# Properties predicted by machine learning for possibly hypothetical materials (not first-principles results)

When Zn4Ga2Ag2B6Pd in P1 is calculated with ML-r²SCAN, the interband part of Im ε(ω) at a photon energy of 1.5 eV is 27.9.

We ran ML-r²SCAN on Au2ZnAl in Cm, monoclinic and found that its interband part of Im ε(ω) at a photon energy of 1.5 eV is 28.5.

When SePtAuBiCr in P2/m, monoclinic is calculated with ML-r2SCAN+rVV10, the interband part of Im ε(ω) at a photon energy of 1.5 eV is 20.7.

We ran ML-r²SCAN on Si9Hf4 in I4/m, tetragonal and found that its interband part of Im ε(ω) at a photon energy of 1.5 eV is 26.4.

We ran ML-r²SCAN on Rh5Fe6 in Immm and found that its interband part of Im ε(ω) at a photon energy of 1.5 eV is 30.1.

When Al3Zn10GaPt2S6 in Amm2, orthorhombic is calculated with ML-r²SCAN, the interband part of Im ε(ω) at a photon energy of 1.5 eV is 8.3.

When SrCa3ZrZn16Pd3 in P21/m, monoclinic is calculated with ML-r²SCAN, the interband part of Im ε(ω) at a photon energy of 1.5 eV is 26.0.

When Cr4SbP7 in Pm is calculated with ML-r²SCAN, the interband part of Im ε(ω) at a photon energy of 1.5 eV is 15.6.

When SrPt8Zn3 in R3m, rhombohedral is calculated with ML-r²SCAN, the interband part of Im ε(ω) at a photon energy of 1.5 eV is 26.2.

When SrPd2GeSi in P4/nmm, tetragonal is calculated with ML-r²SCAN, the interband part of Im ε(ω) at a photon energy of 1.5 eV is 18.7.

We ran ML-r²SCAN on NbAuZn2 in P4/mmm, tetragonal and found that its interband part of Im ε(ω) at a photon energy of 1.5 eV is 21.1.

When BaCaNi3Ag in Cmcm, orthorhombic is calculated with ML-r²SCAN, the interband part of Im ε(ω) at a photon energy of 1.5 eV is 20.1.

When Ca2Zn2InGa7 in P-421m, tetragonal is calculated with ML-r²SCAN, the interband part of Im ε(ω) at a photon energy of 1.5 eV is 29.5.

When DyPdGe in Pnma, orthorhombic is calculated with ML-r²SCAN, the interband part of Im ε(ω) at a photon energy of 1.5 eV is 16.3.

We ran ML-r2SCAN+rVV10 on AuAsSn4 in C2/m, monoclinic and found that its interband part of Im ε(ω) at a photon energy of 1.5 eV is 40.2.

When In4AuGaN2 in P-6m2, hexagonal is calculated with ML-r²SCAN, the interband part of Im ε(ω) at a photon energy of 1.5 eV is 24.7.